Estimates, from a fitted model

Columns: ML-estimated bulk modulus B [GPa]; ML-estimated highest zone-center phonon frequency [cm⁻¹]
DyPdF3 | 100 492
Cs<sub>2</sub>Mn<sub>0.15</sub>Co<sub>0.85</sub>Cl<sub>4</sub> | 16 302
Cs6PrTe3Br21 | 13 203
HfS<sub>4</sub>Sn | 35 347
Cs<sub>0.1</sub>K<sub>0.9</sub>F | 31 215
ScTe2 | 47 213
DyO<sub>6</sub>TeY | 150 746
Ca<sub>2</sub>H<sub>3</sub>N<sub>4</sub>Ta | 56 2885
LaMn0.65Ga0.35O3 | 160 665
Al<sub>5</sub>Cd<sub>2</sub>O<sub>20</sub>PSi<sub>4</sub> | 120 1192
NbN<sub>0.9254</sub>O<sub>0.0386</sub> | 290 587
Ge<sub>0.87</sub>In<sub>0.13</sub> | 67 265
Ba3Y2O6 | 90 573
GdO<sub>3</sub>Sn | 120 645
AlFeAgS3 | 59 451
BV0.25As0.75O4 | 41 1225